compound  method  remark  result
Mo2B deposited on Si(001), with O segregated at the interface  ML-r2SCAN with HSE06 band edges  this method failed a lab check  E_c − E_F at the interface 0.48 eV
B1 CdO(100) deposited on scheelite-type SrZnF4(001)  ML-r2SCAN+rVV10  this method failed a lab check  work of separation per unit area 0.82 J m⁻²
a-Lu29.7B4.7Hf4.7O60.9  ML-r2SCAN with HSE06's shift  a learned potential made the glass; this method failed a lab check  estimated Tauc bandgap E_g 5.32 eV
ML PbI2 contacted by NbSe2  ML-r2SCAN+rVV10 with HSE06 band edges  this method failed a lab check  E_c − E_F at the interface 1.51 eV